Machine-learning estimates, not calculations

Within ML-r2SCAN+rVV10, bcc Cs(100)/cubic CsHgF3(100) (remark: this method failed a lab check: work of separation) is found to have an ideal work of separation of 2.26 J m⁻². Within ML-r2SCAN+rVV10, C15 NdMg2(111)/cubic MgAg(100) is found to have an ideal work of separation of 1.94 J m⁻². hexagonal Tm(10-11)/hexagonal MoS2(0001) was studied in ML-r2SCAN+rVV10 (remark: this method failed a lab check: work of separation), where its ideal work of separation equals 2 J m⁻². Within ML-r2SCAN+rVV10, rhombohedral Ge4As2Te7(0001)/zinc-blende ZnTe(111)A is found to have an ideal work of separation of 0.3 J m⁻².